Properties predicted by machine learning for possibly hypothetical materials (not calculations).

[ML-HSE06] K₉La₂In₁₂Cu₅Te₂Se₂₆ (space group P2₁, No. 4): high-frequency dielectric constant = 5.67
[ML-r²SCAN] CaIr(BO₃)₂ (space group R3̄, No. 148), (0001) facet: ionization energy = 3.36 eV
[ML-r2SCAN with HSE06's shift] melt-quenched amorphous SiAlZrOxNy (Si:Al:Zr = 60:31:9, O:N = 94:6) (remark: a learned potential made the glass; this method failed a lab check): estimated Tauc gap = 5.39 eV
[ML-HSE06 + spin-orbit coupling] In₀.₀₆₂₅Al₀.₆₈₇₅Ga₀.₂₅Sb/GaSb heterojunction, (110) orientation, at the in-plane lattice constant of GaSb (remark: this method failed a lab check): CBO (second layer relative to the first layer) = -0.41 eV
[ML-r²SCAN] crystalline CuAu on amorphous Al2O3 (remark: a learned potential made the glass; this method failed a lab check): gate electrode EWF = 4.88 eV
[ML-G0W0 with spin-orbit coupling] Hg₂MgZnS₄ (space group I4̄2m, No. 121): estimated E_g = 2.06 eV
[ML-r²SCAN] Ba₂BiScTi₂O₉ (space group P2₁, No. 4): shear modulus = 64 GPa
[ML-r2SCAN+rVV10] Ba₃AlS₄I (space group Pnma, No. 62): m_h* = 1.74 mₑ
[ML-r²SCAN] Zn2CoNi2SnGe3 (space group P4/nmm), (100) surface: E_surf = 1.06 J m⁻²
[ML-r²SCAN] LaSiAsPH (space group Pca2₁, No. 29), temperature: 300: isotropic average of the lattice thermal conductivity tensor at 300 K without isotopic disorder (phonon Boltzmann equation, r2SCAN meta-GGA) = 7.3 W m⁻¹ K⁻¹
[ML-r2SCAN+rVV10 with HSE06 band edges] Pd (111)/monolayer GaSe contact (remark: this method failed a lab check): electron injection barrier = 1.23 eV
[ML-r²SCAN] KNaPO₃F·H₂O (space group P2₁/c, No. 14): m_e* = 0.53 mₑ
[ML-r²SCAN] AlU₄O₄F₅ (space group I4/mmm, No. 139): shear modulus = 53 GPa
[ML-r2SCAN with HSE06's shift] amorphous Ge38As34Se18Te10 (remark: a learned potential made the glass; this method failed a lab check): estimated Tauc gap = 0.58 eV
[ML-r2SCAN+U] Y₂₄Cu₇VO₄₈ (space group P1, No. 1), (102̄) facet, from the bulk band edges: ionization energy = 5.29 eV
[ML-HSE06 + spin-orbit coupling] In₀.₇₅Ga₀.₂₅As₀.₈₁₂₅P₀.₁₈₇₅/In₀.₂₅Al₀.₇₅As₀.₂₅Sb₀.₇₅ heterojunction, (001) orientation, at the in-plane lattice constant of GaP (remark: this method failed a lab check): CBO (second layer relative to the first layer) = 0.13 eV
[an ML model of a dielectric-dependent hybrid + spin-orbit coupling] SrTi₀.₅Zr₀.₅O₃/KTaO₃ heterojunction, (001) orientation, at the in-plane lattice constant of LaGaO₃ (remark: this method failed a lab check): VBO (first layer relative to the second layer) = 0.09 eV
[ML-G0W0 with spin-orbit coupling] Mg₂SeS₄ (space group I4/m, No. 87): estimated E_g = 2.46 eV
[ML-r²SCAN] Ca₂Pd₄SnSi₃ (space group P4̄m2, No. 115): bare plasma frequency ω_pl = 5.14 eV
[ML-r2SCAN+rVV10 with HSE06 band edges] Cu₃Au (111) on a 4H-structured SiC (112̄0) substrate: electron injection barrier = 1.62 eV
[ML-r²SCAN] MgZrV₂O₈ (space group P2₁, No. 4): high-frequency dielectric constant = 4.26
[ML-r2SCAN+rVV10 with HSE06 band edges] L21 Co₂FeAl (110)/cubic CoAl₂O₄ (110) stack (remark: this method failed a lab check): electron injection barrier = 2.86 eV
[ML-r²SCAN] In₃OW₃ (space group R3̄, No. 148): estimated E_g = 0.00 eV
[ML-HSE06 + spin-orbit coupling] In₀.₁₈₇₅Al₀.₅₆₂₅Ga₀.₂₅As/Ga₀.₈₇₅In₀.₁₂₅As heterojunction, (001) orientation, at the in-plane lattice constant of GaAs (remark: this method failed a lab check): CBO (second layer relative to the first layer) = -0.44 eV